Surrogate-model predictions

## CdAs2O6(10-10)/ZnF2(100) interface
surrogate r²SCAN+rVV10 results
W_sep: 0.23 J/m2

## PdGa(100)/BaSnF6(11-20) interface
surrogate r²SCAN+rVV10 results
remark: this method failed a lab check: work of separation
W_sep: 0.39 J/m2

## R-3m CdCl2(0001) on Imma Ca3GeO(110)
surrogate r²SCAN+rVV10 results
W_sep: 1 J/m2

## TiO(20-1)/LiGa(100) interface
surrogate r²SCAN+rVV10 results
W_sep: 1.53 J/m2